Estimates, from a fitted model

Each compound, then its ML-estimated volume per atom [Å³/atom]
CuAs7PSe7Cl is 26.7
MgCr3GaS7 is 18.35
Cs5GeBi3 is 46.3
Ce3MgInS7 is 23.6
PTb5Sn3 is 26.0
In0.94O0.06 is 26.2
LaIn5Ir0.08Rh0.92 is 23.7
TeSe3ClO3 is 20.5
Na2HgH8F4 (Pnma) is 11.14
NAs2Pb2O9 is 14.44
Pr0.08La0.92Al2 is 22.7
Na6TlAs4 is 24.8
Ca2Mn2P2O is 17.66
Cu3Bi6N10I is 16.64
CsAlP2S7 is 26.5
FeH4Se2Br2O9 is 13.84
K2GeCl6 is 26.1
GaC6Sb5Cl5F5 is 22.0
ZrO6Hf4Br2I4 is 23.0
Mn4As2H2S2O17 is 11.84
MgIn2H10O10 is 8.73
Sr2Nb2TeO10 is 13.97
K2Ga2Si3 is 25.5
RbSiAu3 is 22.5
PdAl2Sn is 17.85
LaV2Ga20 is 17.75
Zn0.986Te0.7248S0.0302Sb0.259 is 27.6
MgTiMoO6 is 11.80
Tb2Zr2O7 is 13.25
NdSeF is 19.45
FeAsH3C2O4 is 12.76
C3SeS4Cl5 is 23.3